Surrogate-model predictions

- SrCl2(110) [Fm-3m] covered by ScSi(001) [Cmcm]: estimated r2SCAN+rVV10 (remark: this method failed a lab check: work of separation) work of separation 0.81 J/m²
- P4/mmm FeNi(001) on Fm-3m RbI(100): estimated r2SCAN+rVV10 (remark: this method failed a lab check: work of separation) work of separation 0.35 J/m²
- Ta5N6(0001) [P63/mcm] covered by Hf2S(0001) [P63/mmc]: estimated r2SCAN+rVV10 work of separation 2.7 J/m²
- Ba3As2O8(0001) [R-3m] covered by SrGeTeO6(0001) [P312]: estimated r2SCAN+rVV10 work of separation 1.2 J/m²
- TaB2(10-11) [P6/mmm] covered by TaGe2(0001) [P6222]: estimated r2SCAN+rVV10 work of separation 3.06 J/m²
- Li(100) [Im-3m] covered by Hf(10-10) [P63/mmc]: estimated r2SCAN+rVV10 work of separation 1.74 J/m²
- Sb2S3(100) [Pnma] covered by Sc5Si3(10-10) [P63/mcm]: estimated r2SCAN+rVV10 (remark: this method failed a lab check: work of separation) work of separation 2.72 J/m²
- LaPt2(110) [Fd-3m] covered by V3Si(100) [Pm-3n]: estimated r2SCAN+rVV10 work of separation 3.16 J/m²
- Nb4AlC3(0001) [P63/mmc] covered by BaNb7O9(001) [P4/mmm]: estimated r2SCAN+rVV10 work of separation 1.87 J/m²
- Nb3Pt(110) [Pm-3n] covered by SrMg(111) [Pm-3m]: estimated r2SCAN+rVV10 work of separation 2.87 J/m²
- Pb(111) deposited on fluorite-type ThO2(111): estimated r2SCAN+rVV10 (remark: this method failed a lab check: a work of adhesion's change between two substrates) work of separation 0.4 J/m²
- Fm-3m TiC(100) on F-43m CdS(110): estimated r2SCAN+rVV10 (remark: this method failed a lab check: work of separation) work of separation 0.66 J/m²
- ZrRu(100) [Pm-3m] covered by LuMg(100) [Pm-3m]: estimated r2SCAN+rVV10 work of separation 4.59 J/m²
- Fe(110) [Im-3m] covered by LaSb(100) [Fm-3m]: estimated r2SCAN+rVV10 work of separation 2.17 J/m²
- LaPb3(100) [Pm-3m] covered by Nb3S4(11-20) [P63/m]: estimated r2SCAN+rVV10 work of separation 1.25 J/m²
- P6222 TaGe2(10-11) on I4/mcm CuAl2(110): estimated r2SCAN+rVV10 work of separation 2.49 J/m²
- LuPd(111) [Pm-3m] covered by Nb(111) [Im-3m]: estimated r2SCAN+rVV10 work of separation 3.78 J/m²
- RuSe2(100) [Pa-3] covered by FePt(001) [P4/mmm]: estimated r2SCAN+rVV10 (remark: this method failed a lab check: work of separation) work of separation 2.44 J/m²
- Cu3Al(100) [Pmmn] covered by Ru(10-11) [P63/mmc]: estimated r2SCAN+rVV10 work of separation 4.19 J/m²
- ZnSe(110) [F-43m] covered by MgAu(111) [Pm-3m]: estimated r2SCAN+rVV10 (remark: this method failed a lab check: work of separation) work of separation 0.82 J/m²
- Hf5Si3(0001) [P63/mcm] covered by TaN(11-20) [P-6m2]: estimated r2SCAN+rVV10 work of separation 3.9 J/m²
- WSe2(0001) [P63/mmc] covered by ScPd3(100) [Pm-3m]: estimated r2SCAN+rVV10 (remark: this method failed a lab check: work of separation) work of separation 1.31 J/m²
- CaAg(010) [Cmcm] covered by MoO2(001) [P42/mnm]: estimated r2SCAN+rVV10 work of separation 1.97 J/m²
- Im-3m Nb(111) on P-3m1 PtTe2(0001): estimated r2SCAN+rVV10 work of separation 2.36 J/m²
- GaF3(10-14) [R-3c] covered by In(101) [I4/mmm]: estimated r2SCAN+rVV10 (remark: this method failed a lab check: work of separation) work of separation 0.54 J/m²
- Rb2CaH4(001) [I4/mmm] covered by Pd3S(001) [Cmcm]: estimated r2SCAN+rVV10 (remark: this method failed a lab check: work of separation) work of separation 1.35 J/m²
- CuCrO2(11-20) [R-3m] covered by LiCl(100) [Fm-3m]: estimated r2SCAN+rVV10 work of separation 0.7 J/m²
- Pt(100) [Fm-3m] covered by Cu2GeTe3(121) [Imm2]: estimated r2SCAN+rVV10 work of separation 2.9 J/m²
- Pm-3m VIr3(100) on I4/mmm In(101): estimated r2SCAN+rVV10 work of separation 3.59 J/m²
- SiO2(101) [P41212] covered by MgPdF6(0001) [R-3]: estimated r2SCAN+rVV10 work of separation 1.45 J/m²
- CaZn2P2(0001) [P-3m1] covered by NbAs(001) [I41md]: estimated r2SCAN+rVV10 (remark: this method failed a lab check: work of separation) work of separation 2.96 J/m²
- YB2(10-10) [P6/mmm] covered by YSi2(10-10) [P6/mmm]: estimated r2SCAN+rVV10 work of separation 3.38 J/m²